{"compound": "Ag2MgI4", "space_group": "P-42m", "method": "ML-r²SCAN+rVV10", "electron effective mass [m_e]": 0.28}
{"compound": "InxGa1−xP (x = 0.1875)/HgxMg1−xS (x = 0.0625) interface grown on GaAs(110)", "method": "ML-HSE06 + SOC", "remark": "this method failed a lab check", "hole barrier from the first layer into the second [eV]": 1.9}
{"compound": "SnFe2F6", "space_group": "P4_2/mnm", "method": "ML-r²SCAN+U and HSE06", "electronic permittivity": 2.7}
{"compound": "SmIn2Ga3O9", "space_group": "P6_3cm", "method": "ML-DFT (r2SCAN)", "remark": "4f levels left out", "estimated band gap [eV]": 2.6}
{"compound": "SnV4S8", "space_group": "C2/m", "method": "ML-DFT (r2SCAN)", "remark": "without LO-TO splitting", "highest zone-center phonon [cm-1]": 393}
{"compound": "Mg2RhIn5", "space_group": "Cmcm", "method": "ML-DFT (r2SCAN)", "shear modulus [GPa]": 16}
{"compound": "Fm-3m PbTe(111)/P2_1/m TiS3(001) interface, coincidence cell 2", "method": "ML-r²SCAN+rVV10", "remark": "this method failed a lab check", "work of separation [J/m²]": 0.3}
{"compound": "Lu3B2AsIrS7", "space_group": "P-1", "system": "temperature: 300", "method": "ML-r²SCAN+rVV10", "mean lattice thermal conductivity with one isotope of each element at 300 K by the Boltzmann equation in r2SCAN [W/(m K)]": 2.1}
{"compound": "Al3Sc(111) on a B-type pentoxide-structured Nb2O5(111) substrate", "method": "ML-r²SCAN+rVV10", "remark": "this method failed a lab check", "work of separation [J/m²]": 1.4}
{"compound": "P-3m1 CaMg2Bi2(0001)/R-3 CaSnF6(11-20)", "method": "ML-r²SCAN+rVV10 with HSE06 band edges", "valence offset (film less substrate) [eV]": 7.0}
{"compound": "Ca2MgTcO6", "space_group": "P2_1/c", "method": "ML-DFT (r2SCAN)", "estimated band gap [eV]": 0.0}
{"compound": "amorphous Si–Zr–O–N (32.9 at.% Si, 3.3 at.% Zr, 46.6 at.% O and 17.2 at.% N)", "method": "ML-r²SCAN with HSE06's shift", "remark": "a learned potential made the glass; this method failed a lab check", "estimated Tauc gap [eV]": 4.4}
{"compound": "Mg3Nb6O11", "space_group": "P-3m1", "method": "ML-DFT (r2SCAN)", "electronic permittivity by r2SCAN": 7.0}
{"compound": "ordered Mg0.75Zn2.25As2", "space_group": "I2_12_12_1", "method": "ML-r²SCAN+rVV10", "bulk modulus [GPa]": 67}
{"compound": "Te2O5", "space_group": "Pmma", "method": "ML-r²SCAN+U", "shear modulus [GPa]": 41}
{"compound": "amorphous Zr69Si27Y4 oxide", "method": "ML-r²SCAN with HSE06's shift", "remark": "a learned potential made the glass; this method failed a lab check", "estimated Tauc gap [eV]": 5.3}
{"compound": "K2LiInAs2", "space_group": "Cmce", "system": "tin-on-indium substitution (Sn_In)", "method": "ML-hybrid DFT (HSE06)", "remark": "further charges may be stable", "transition level above valence band (+1/0) [eV]": 1.4}
{"compound": "Al(001) on a β-YF3-structured YF3(010) substrate", "method": "ML-r²SCAN+rVV10", "remark": "this method failed a lab check", "work of separation [J/m²]": 0.2}
{"compound": "CsAtCl6", "space_group": "R-3m", "method": "ML-r²SCAN+rVV10", "electron effective mass [m_e]": 1.1}
{"compound": "amorphous As5Ge4S91", "method": "ML-r²SCAN+D3", "remark": "a learned potential made the glass", "formation energy [eV/atom]": 0.0}
{"compound": "AuCu3 on top of 4H-SiC(000-1)", "method": "ML-DFT (r2SCAN)", "interface energy [J/m²]": 1.6}
{"compound": "CuCdGaTe3", "space_group": "Cm", "system": "(115) surface", "method": "an ML model of the study of adsorption in HSE06+D4 (starting from r²SCAN's structures)", "adsorption energy of CO by HSE06+D4 [eV]": -0.6}
{"compound": "P4/nmm Ta2Se(001)/Fm-3m ZrO2(111)", "method": "ML-r²SCAN+rVV10 with HSE06 band edges", "remark": "this method failed a lab check", "electron barrier [eV]": 1.1}
{"compound": "Y6ZnSi2", "space_group": "P-62m", "method": "ML-DFT (r2SCAN)", "bulk modulus [GPa]": 63}
{"compound": "Y2PtSe4", "space_group": "P4_2/n", "system": "yttrium diffusion via vacancies, ion charge: 2, path: the easiest", "method": "ML-r²SCAN+rVV10 on a learned potential's paths", "migration barrier [eV]": 1.5}
{"compound": "Al6SiBi6O20", "space_group": "I23", "system": "native oxygen interstitial (O_i)", "method": "ML-hybrid DFT (HSE06)", "remark": "further charges may be stable", "transition level above valence band (0/-1) [eV]": 1.8}
{"compound": "In3AlN4", "space_group": "Pm", "system": "N on Al's site", "method": "ML-hybrid DFT (HSE06)", "remark": "further charges may be stable", "transition level above valence band (0/-1) [eV]": 1.6}
{"compound": "Mg9Zn3B4N12", "space_group": "P4/nbm", "system": "lithium-on-zinc substitution (Li_Zn)", "method": "an ML model of the study of a defect (r²SCAN, against HSE06's band edges, with one trapped carrier's self-interaction removed)", "remark": "further charges may be stable", "defect's formation energy in mid-gap, under the growth that favours it [eV]": 0.9}
{"compound": "Cu4In3", "space_group": "P6/mmm", "method": "ML-DFT (r2SCAN)", "shear modulus [GPa]": 40}
{"compound": "CrFe6Ge6", "space_group": "P6/mmm", "system": "Fe and Cr on each other's sites, charge: 0", "method": "ML-DFT (r2SCAN)", "energy to exchange two nearby atoms [eV]": 0.9}
{"compound": "F-43m InAs(110)/I4/mmm Sr3Ti2O7(001) interface", "method": "ML-r²SCAN+rVV10", "remark": "this method failed a lab check", "work of separation [J/m²]": 0.5}
{"compound": "melt-quenched amorphous Al19.5Si15.8Sc1.5O63.2", "method": "ML-DFT (r2SCAN)", "remark": "a learned potential made the glass", "formation energy [eV/atom]": -3.0}